Estimates, from a fitted model

# ML-estimated shear modulus G [GPa]; ML-estimated thermal conductivity [W/m·K]; ML-estimated bulk modulus [GPa]; ML-estimated θ_D [K]; ML-estimated linear thermal expansion coefficient [10⁻⁶/K]
Al2BaO9SiSm2: 63 1.79 122 471 8.6
Au2Hf3: 63 20.1 147 246 9.0
Cr2KO8Sc: 18.3 3.05 30.7 321 17.8
Ca1.46Y0.06F1.54: 29.7 18.9 55 412 23.8
PdPt4Sb4Si2Ti3: 46.9 1.72 140 246 10.4
CdPSr: 31.5 2.44 52 261 14.7
EuSSr: 19.6 1.88 34.7 210 21.5
Ti0.9Zr0.1B1.97: 254 99 248 1151 6.9
Na3Tm3Fe2F18: 26.9 2.00 55 347 15.0
Hf4H9C5N4: 43.7 5.9 72 389 11.4
Gd4GeO14Si3: 64 2.22 150 464 6.8
orthorhombic Si0.9Sb0.1 (Cmcm, orthorhombic): 51 11.2 79 454 4.6
F: 3.52 2.33 4.01 157 44.1
Y0.94Sr0.06CrO3: 107 4.09 202 600 8.9
Sb2Sr3: 19.1 1.31 34.6 198 17.9
Re3Sb7: 71 5.6 126 288 9.0
NbNiV: 71 11.2 207 378 9.4
Cl14Gd3Ta: 12.9 1.04 30.1 200 22.3